Rough figures, taken from calculations and perturbed at random

monoclinic HfO2 in P21/c, Y–Nb defect pair (Y_Hf–Nb_Hf) by approximate HSE -> binding energy (positive if they attract) (Nb_Hf(+1) + Y_Hf(0) → Nb_Hf–Y_Hf(+1)) 0.25 eV
α-quartz SiO2, S–Ga defect pair (S_O–Ga_Si) by approximate HSE -> binding energy (positive if they attract) (Ga_Si(-1) + S_O(+1) → Ga_Si–S_O(0)) 2.1 eV
monoclinic ZrO2 in P21/c, C on O's site next to interstitial F by approximate HSE (remark: C_O–F_i(0) can rearrange into a lower defect; the host may rearrange around C_O–F_i(0); C_O–F_i can rearrange into a lower defect; the host may rearrange around F_i(0); F_i can rearrange into a lower defect) -> binding energy (positive if they attract) (between neutral defects) 3.59 eV
hafnium zirconium oxide HfZrO4 in Pc, Sc–C defect pair (Sc_Hf–C_O), alloy in an ordered configuration by approximate HSE -> binding energy (positive if they attract) (C_O(+2) + Sc_Hf(-1) → C_O–Sc_Hf(+1)) 0.55 eV
wurtzite GaN in P63mc, Cd on Ga's site next to S on N's site by approximate HSE -> binding energy (positive if they attract) (Fermi level at mid-gap) 0.38 eV
alpha-Al2O3, Mg–C defect pair (Mg_Al–C_Al) by approximate HSE -> binding energy (positive if they attract) (C_Al(-1) + Mg_Al(-1) → C_Al–Mg_Al(-2)) -0.38 eV
wurtzite AlN in P63mc, Ca on Al's site next to S on N's site by approximate HSE -> binding energy (positive if they attract) (Fermi level at mid-gap) 0.22 eV
β-Ga2O3 in C2/m, Zr on Ga's site next to a vacancy of Ga by approximate HSE (remark: Zr_Ga–v_Ga(+2) can rearrange into a lower defect; the host may rearrange around Zr_Ga–v_Ga(+2); Zr_Ga–v_Ga can rearrange into a lower defect; v_Ga(+1) can rearrange into a lower defect; the host may rearrange around v_Ga(+1); v_Ga can rearrange into a lower defect) -> binding energy (positive if they attract) (Zr_Ga(+1) + v_Ga(+1) → Zr_Ga–v_Ga(+2)) -0.31 eV
diamond cubic Si in Fd-3m, Te–C defect pair (Te_Si–C_Si) by approximate HSE -> binding energy (positive if they attract) (C_Si(0) + Te_Si(+1) → C_Si–Te_Si(+1)) 0.7 eV